Surrogate-model predictions

[surrogate r2SCAN+rVV10] InAs(110) (F4̄3m)/LaCrO₃(100) (Pnma) junction: work of interfacial separation = 1 J m⁻²
[surrogate r2SCAN+rVV10] CdS(101̄0) (P6₃mc)/AgCuS(100) (Cmcm) junction: work of interfacial separation = 0.7 J m⁻²
[surrogate r2SCAN+rVV10] CaCd₂Sb₂(0001) (P3̄m1)/TiO₂(101) (P4₂/mnm) junction: work of interfacial separation = 0.5 J m⁻²
[surrogate r2SCAN+rVV10] Pm-3m TmIn3(111) on Cmcm TaB(010): work of interfacial separation = 3.5 J m⁻²
[surrogate r2SCAN+rVV10] SrSn(001) (Cmcm)/BeF₂(101̄1) (P3₁21) junction (remark: this method failed a lab check: work of separation): work of interfacial separation = 0.7 J m⁻²
[surrogate r2SCAN+rVV10] WTe₂(001) (Pmn2₁)/CoSi(100) (P2₁3) junction: work of interfacial separation = 1 J m⁻²
[surrogate r2SCAN+rVV10] Bi₁₂GeO₂₀(110) (I23)/LiF(100) (Fm3̄m) junction: work of interfacial separation = 0.3 J m⁻²
[surrogate r2SCAN+rVV10] Fd-3m ZnAl2O4(100) on Fm-3m HgF2(100): work of interfacial separation = 3.4 J m⁻²
[surrogate r2SCAN+rVV10] Zr(0001) on O-ended PtCoO2(0001) (delafossite structure) (remark: this method has passed no lab check, and failed one on pairs that react): work of separation (WoS) = 5.9 J m⁻²
[surrogate r2SCAN+rVV10] ZrPtGe(001) (Pnma)/Sr₂Ru₃O₁₀(100) (C2/m) junction: work of interfacial separation = 2.3 J m⁻²
[surrogate r2SCAN+rVV10] YSi₂(112̄0) (P6/mmm)/Co₂MnGe(110) (Fm3̄m) junction: work of interfacial separation = 2.9 J m⁻²
[surrogate r2SCAN+rVV10] LiPd(101̄1) (P6̄m2)/Ta₂C(101̄0) (P3̄m1) junction: work of interfacial separation = 3.6 J m⁻²